Estimates, from a fitted model

# ML-estimated band gap [eV]; ML-estimated static relative permittivity; ML-estimated volume modulus [GPa]; ML-estimated optical dielectric constant; ML-estimated heat conductivity [W/(m K)]
Ca0.92Cd0.08H9C2O4F2 = 6.48 5.2 21.4 2.20 1.43
Cs2DyAg3Se4 = 1.83 11.6 32.3 5.7 0.399
AlN0.8O0.2 = 5.63 9.0 186 3.87 27.4
Na2BaSe2 = 3.17 10.1 30.1 4.25 2.58
BaInGaSe4 = 2.73 9.9 30.2 5.5 0.93
GdBi2O4F = 2.67 25.7 87 4.99 1.57
Si3H9BPF3 = 6.14 4.46 9.6 2.61 1.72
RbNaTe = 2.64 8.3 17.3 3.95 1.08